BaIrAl2 (space group R-3m) / ML-r²SCAN / elastic constant (C11) 173 GPa
Ba2MgH2S2 (space group I4/mmm), Ag on Ba's site / ML-r²SCAN, against HSE06's band edges / defect's deepest level, from the nearer band edge 1.4 eV
trigonal Sr<sub>3</sub>Ag<sub>4</sub>Zn<sub>4</sub> (space group #143) / ML-r²SCAN / interband ε2 (1.25 eV) 25
monoclinic Bi<sub>2</sub>Ge<sub>3</sub>S<sub>8</sub> (space group #12) / ML-r²SCAN+rVV10 shifted to the HSE06 gap / refractive index at 589 nm 3.6
tetragonal Am<sub>4</sub>FeCoSn<sub>2</sub>S<sub>10</sub> (space group #140) / ML-r²SCAN / cohesive energy 4.4 eV/atom
Sr2AgAu4Fe3 (space group P-4m2) / ML-r²SCAN / Poisson ratio 0.38
tetragonal BaB<sub>2</sub>Te<sub>4</sub> (space group #97) / ML-r²SCAN+rVV10 / predicted gap slope with log volume 3.0 eV
hexagonal La<sub>5</sub>Pb<sub>3</sub>P (space group #193) / ML-r²SCAN / absorption of a small sphere in water (400 to 700 nm) 15 μm²/μm³
orthorhombic LiSn<sub>2</sub>Te<sub>3</sub> (space group #71) / ML-r²SCAN+rVV10 / density 6.0 g/cm³
triclinic RbKSiS<sub>3</sub> (space group #2) / ML-r²SCAN+rVV10 / formation energy with spin-orbit coupling -1.3 eV/atom
triclinic Na<sub>9</sub>IrRh<sub>2</sub>Br<sub>18</sub> (space group #2) / ML-r²SCAN shifted to the HSE06 gap with spin–orbit coupling / refractive index at 589 nm 2.1
tetragonal Cr<sub>2</sub>Pd<sub>9</sub>Pt (space group #123) / ML-r²SCAN / reflectance (450 nm) 59 %
monoclinic YAg<sub>3</sub>Sn<sub>2</sub> (space group #12) / ML-r²SCAN / sunlight absorbed by an opaque piece 41 %
ZrSnSe3Po (space group P-1) / ML-r²SCAN+rVV10 / Poisson ratio 0.25
orthorhombic Cr<sub>2</sub>RhGe<sub>6</sub> (space group #71) / ML-r²SCAN / magnetisation 0.00 T
SiSnSb3P3 (space group Pmm2) / ML-r²SCAN+rVV10 / lowest plasmon 17 eV
triclinic Ga<sub>2</sub>SiO<sub>5</sub>(100) surface (space group #2), from the bulk band edges / ML-HSE06 / electron affinity 3.9 eV
tetragonal Ca<sub>2</sub>Ni<sub>3</sub>CuP<sub>4</sub> (space group #115) / ML-r²SCAN / interband ε2 (0.75 eV) 45
hexagonal Rh<sub>7</sub>Al<sub>3</sub> (space group #186) / ML-r²SCAN / permittivity at 633 nm (ε2) 29
monoclinic Fe<sub>3</sub>As (space group #8) / ML-r²SCAN / rms Fermi velocity 3.1 ×10⁵ m/s
La2SZn2 (space group C2/m) / ML-r²SCAN / highest plasma frequency 2.9 eV
ZnTlAsS (space group R3m), at 300 K / ML-r²SCAN / median speed (heat carriers) 1.8 km/s
monoclinic CaCu<sub>2</sub>Bi<sub>2</sub> (space group #11) / ML-r²SCAN / vibrational free energy (600 K) -233 meV/atom
orthorhombic AgPbNO<sub>4</sub> (space group #33) / ML-r²SCAN shifted to the HSE06 gap with spin–orbit coupling / refractive index at 589 nm (along c) 2.1
Sr2NiRhIn4 (space group Amm2) / ML-r²SCAN / reflectance (633 nm) 52 %
InGaAs (In fraction 0.5)–In<sub>0.375</sub>Al<sub>0.5</sub>Ga<sub>0.125</sub>As<sub>0.25</sub>P<sub>0.75</sub> heterointerface on InP(001) / ML-HSE06 with spin–orbit coupling / predicted second layer's gap 1.7 eV
tetragonal Eu<sub>3</sub>Hf<sub>2</sub>As<sub>3</sub>Pd<sub>3</sub> (space group #123) / ML-r²SCAN / elastic constant (C12) 69 GPa
monoclinic ScSbO<sub>4</sub> (space group #15) / ML-DD-r²SCANH with spin-orbit coupling / excess of the least direct gap over the band gap by DD-r2SCANH 0.06 eV
orthorhombic SnICl (space group #62) / ML-r²SCAN and r²SCAN+rVV10 / electronic polarisability 14 Å³ per formula unit
orthorhombic Nb<sub>3</sub>VIn<sub>4</sub>O<sub>16</sub> (space group #16) / ML-r²SCAN / zero point energy 68 meV/atom
orthorhombic BaCo<sub>2</sub>F<sub>6</sub> (space group #41) / ML-HSE06 / reflectance below the gap 0.043
tetragonal Pd<sub>2</sub>PtGe (space group #123) / ML-r²SCAN / interband ε2 (3 eV) 18